Approximate values from a learned model for real and hypothetical materials (not first-principles results):

RbY2AgSe4 (Cmcm) by ML-r2SCAN+rVV10 -> valence-band hole effective mass 0.7 m_e
Ba10Zr2Mn3V3Cu2O29 (P21) by ML-r2SCAN+U -> valence-band hole effective mass 8 m_e
AgOF (P-1) by ML-DFT (r2SCAN) -> valence-band hole effective mass 1.8 m_e
Be4S5 (C2/c) by ML-DFT (r2SCAN) -> valence-band hole effective mass 0.8 m_e
VLi3H2Cl2O8 (P4_2/ncm) by ML-DFT (r2SCAN) -> valence-band hole effective mass 10 m_e
GaKH2AsO4F3 (C2/c) by ML-DFT (r2SCAN) -> valence-band hole effective mass 14 m_e
Be3ZnSe4 (Pmn2_1) by ML-DFT (r2SCAN) -> valence-band hole effective mass 0.7 m_e
InLa2P3O12 (R-3c) by ML-DFT (r2SCAN) -> valence-band hole effective mass 3 m_e
Ba9Bi4Sb8 (P4) by ML-DFT (r2SCAN) -> valence-band hole effective mass 1.2 m_e
BeCsCl3 (C2/m) by ML-r2SCAN+rVV10 -> valence-band hole effective mass 6 m_e
Cs3Cr(OH)6 (R-3c) by ML-r2SCAN+U -> valence-band hole effective mass 34 m_e
WZrSr2O6 (I4/mmm) by ML-r2SCAN+U -> valence-band hole effective mass 3 m_e
CsAsN2 (I-42d) by ML-DFT (r2SCAN) -> valence-band hole effective mass 1.6 m_e
Ga2InF9 (P321) by ML-DFT (r2SCAN) -> valence-band hole effective mass 8 m_e
Fe2H3As3O9 (P6_3/m) by ML-DFT (r2SCAN) -> valence-band hole effective mass 8 m_e
SrCd5Se2S6 (P1) by ML-r2SCAN+rVV10 -> valence-band hole effective mass 1.6 m_e